Approximate values from a learned model for known or invented materials (not calculations):

* Ca6Sn2AsF (space group Fm-3m): ML-DFT (r2SCAN) average electron effective mass 0.142 mₑ
* NbB–Ga2AsP(001) interface: ML-DFT (r2SCAN) areal energy density of the interface 1.43 J m-2
* HfTiW4Au2 (space group Pmma): ML-DFT (r2SCAN) bare plasma frequency ω_pl 3.78 eV
* GST124 (space group R3m), tellurium vacancy defect, at the defect's most favorable μ limit: ML-r2SCAN+rVV10 with HSE06 band edges (remark: further charges may be stable) midgap formation energy 1.36 eV